Surrogate-model predictions

compound & system & method & remark & energy of the +1/0 transition above the valence band top [eV] \\
\hline
sapphire (Al2O3) & K on Al's site next to Sb on Al's site & surrogate HSE06 & shallow levels aren't counted & 1.19 \\